Surrogate-model predictions

## film of orthorhombic Ca$_3$VN$_3$(001) on rhombohedral NaNO$_3$(0001)
ML-predicted r2SCAN+rVV10 results
work of interfacial separation: 1.36 J/m^2

## film of bcc Nb(110) on hexagonal Tb(10$\bar{1}$1)
ML-predicted r2SCAN+rVV10 results
work of interfacial separation: 2.89 J/m^2